monoclinic SrAl₂Mo₂S₈ [Cc, no. 9] by ML-r²SCAN+rVV10 -> direction-averaged phonon thermal conductivity of the isotopically pure crystal at 300 K from the Boltzmann transport equation with r2SCAN 1.43 W/(m K)
Ta [Im-3m], dilute Ga solute by ML-r2SCAN meta-GGA -> solution energy E_sol (elemental solute reference) -0.40 eV
AgV2S4 [C2/m] by ML-r2SCAN meta-GGA -> free-carrier plasma frequency 1.44 eV
1L ZrSe₂/MoSi₂ (110) interface by ML-r²SCAN+rVV10 with HSE06 band edges (remark: this method failed a lab check) -> n-type Schottky barrier 0.28 eV
ScInF4 [C2/c], O on F's site by ML-HSE06 hybrid DFT (remark: further charges may be stable) -> donor level (+1/0) above Ev 0.65 eV
Cr₅B₃ (001)/rhombohedral CuAlO₂ (011̄2) interface by ML-r²SCAN+rVV10 (remark: this method failed a lab check) -> ideal work of separation 2.51 J m-2
Sr₀.₅Pb₀.₅Hf₀.₅Ge₀.₅O₃/NaTa₀.₇₅Nb₀.₂₅O₃ on NaTa₀.₇₅Nb₀.₂₅O₃(001) by an ML model of a dielectric-dependent hybrid + SOC (remark: this method failed a lab check) -> conduction band offset (NaTa₀.₇₅Nb₀.₂₅O₃ relative to Sr₀.₅Pb₀.₅Hf₀.₅Ge₀.₅O₃) -1.09 eV
trigonal Cs₂OsCl₄Br₂ [P31m, no. 157] by ML-r²SCAN+rVV10 -> average electron effective mass 11.9 m₀
scheelite-structured PbWO₄ (101) covered by Pt (111) by ML-r²SCAN+rVV10 (remark: this method failed a lab check) -> ideal work of separation 0.73 J m-2
Hf6N5 [I4/mmm], (114) surface by ML-r2SCAN meta-GGA -> work function 2.66 eV
orthorhombic LaAuZn₂Al [Imm2, no. 44] by ML-r2SCAN meta-GGA -> ρ(300 K) 23.3 uOhm cm
orthorhombic Ti₂Pt₅Cu₅ [Pmmm, no. 47], neutral copper vacancy defect, Cu-rich conditions by ML-r2SCAN meta-GGA -> energy of formation 1.03 eV
cubic CoGe (cobalt monogermanide) [Pm3̄m, no. 221], (111) facet by ML-r2SCAN meta-GGA -> surface energy 0.77 J m-2
Nd2TiNi3Ge4 [P-4m2] by ML-r2SCAN meta-GGA -> formation energy -0.74 eV per atom
amorphous 54SnO₂–26.3In₂O₃–19.7Al₂O₃ (mol%) by ML-r²SCAN+rVV10 (remark: a learned potential made the glass) -> Young's modulus 126 GPa
amorphous 51.5Al₂O₃–48.5SiO₂ (mol%) by ML-r2SCAN meta-GGA (remark: a learned potential made the glass) -> formation energy -3.04 eV per atom
monoclinic Sm₂GeO₅ [P2₁/c, no. 14], migration of the oxygen vacancy, ion charge: -2, path: the easiest by ML-HSE06 on a learned potential's paths -> migration energy barrier 0.61 eV
Zr2FeIr [P4/mmm], (101) surface by ML-r2SCAN meta-GGA -> work function 3.53 eV
monoclinic Al₃O₄(OH) [C2, no. 5], (111) facet, from the bulk band edges by ML-r2SCAN meta-GGA -> valence band maximum below the vacuum level 6.99 eV
monoclinic Li₃Sr₂PaS₆ [C2/m, no. 12] by ML-r²SCAN+rVV10 -> hole mass 1.77 m₀
P-3m1 SnSe2(0001) on I-42d AgAlTe2(101), fit 2 by ML-r²SCAN+rVV10 with HSE06 band edges -> valence band offset (SnSe₂ relative to AgAlTe₂) -0.73 eV
orthorhombic SrMg₂O₃ [Immm, no. 71], interstitial hydrogen by an ML model of the study of a defect (r²SCAN, against HSE06's band edges) (remark: further charges may be stable) -> E_form (mid-gap Fermi level, growth conditions favoring the defect) 1.30 eV
Th6CO [P-31c], (0001) surface by ML-r2SCAN meta-GGA -> surface energy 1.02 J m-2
amorphous Hf71Zr16Ti13 oxide by ML-r²SCAN+rVV10 (remark: a learned potential made the glass) -> formation energy -3.67 eV per atom